rhombohedral Mg2Ti3O8 [R-3m, rhombohedral] was studied in ML-r2SCAN meta-GGA, where its mean lattice thermal conductivity with one isotope of each element at 300 K by the Boltzmann equation in r2SCAN equals 6 W/(m K).
Within ML-r2SCAN+rVV10, tetragonal CuCd2GaTe4 [I-4, tetragonal] is found to have a mean lattice thermal conductivity with one isotope of each element at 300 K by the Boltzmann equation in r2SCAN of 5 W/(m K).
a film of CoAl on InGaP2(001) was studied in ML-r2SCAN meta-GGA, where its interface energy equals 1.1 J/m².
Within ML-r2SCAN meta-GGA, tetragonal SrPd2Si2 [I4/mmm, tetragonal] is found to have a resistivity at 300 K of 22 μΩ cm.
Within ML-HSE06 hybrid DFT, rhombohedral Hf7ZrSc9Se25 [R3c, rhombohedral] is found to have an estimated band gap of 0.0 eV.
β-Al0.75Ga1.25O3/β-Al0.5In0.25Ga1.25O3 on β-Al0.5Ga1.5O3(−201) was studied in an ML model of a dielectric-dependent hybrid + SOC (remark: this method failed a lab check), where its electron barrier from the first layer into the second equals -0.4 eV.
tetragonal Cd4Te2SeS(100) [I-4, tetragonal] was studied in ML-r2SCAN meta-GGA, where its ionization potential equals 5.7 eV.
Sn(100) bonded to CaSnO3(001) (orthorhombic perovskite structure) was studied in ML-r2SCAN+rVV10 with HSE06 band edges, where its electron barrier equals 0.7 eV.
A (01-12) slab of rhombohedral yttrium monoaluminate (YAlO3) [R-3, rhombohedral] (from the bulk band edges) was studied in ML-r2SCAN meta-GGA, where its ionization potential equals 5.4 eV.
Within ML-r2SCAN+rVV10 with HSE06 band edges, I on Te's site in InSiTe3 [C2/m] (in the growth that favours it most) (remark: further charges may be stable) is found to have a formation energy with Fermi level in mid gap of 0.7 eV.
Within ML-r2SCAN meta-GGA, orthorhombic Fe2PtGa(100) [Fmmm, orthorhombic] is found to have a work function of 4.6 eV.
Within ML-HSE06 hybrid DFT, the (001) surface of Ga2GeO5 [P21/c] (from the bulk band edges) is found to have an ionization potential of 9.7 eV.